Estimated by a model fitted to DFT

Crystal & Theory & Remark & Work of separation [J/m²] \\
\hline
SrCl₂ (111)/RbH (100) & ML-estimated r²SCAN+rVV10 & - & 0.21 \\
TaN (101̄0) (P6̄m2)/GaAs (100) & ML-estimated r²SCAN+rVV10 & this method failed a lab check: work of separation & 1 \\
MnAs (101̄1)/InNbO₄ (010) & ML-estimated r²SCAN+rVV10 & this method failed a lab check: work of separation & 1.01 \\
Mo (110)/RbHoS₂ (0001) & ML-estimated r²SCAN+rVV10 & this method failed a lab check: work of separation & 0.3 \\